compound & space group & case & theory & remark & result \\
\hline
Cs4Bi9O16 & C2/m & (001) facet & ML-r2SCAN meta-GGA & - & surface energy 0.12 J/m2 \\
SrMg3Sn2 & C2/m & - & ML-HSE06 hybrid DFT & - & estimated band gap 0.00 eV \\
BaBeO2 & C2/c & - & ML-r2SCAN meta-GGA & without LO-TO splitting & top optical phonon 895 cm-1 \\
NiCdP2O7 & P-1 & - & ML-HSE06 hybrid DFT & - & electronic permittivity 3.00 \\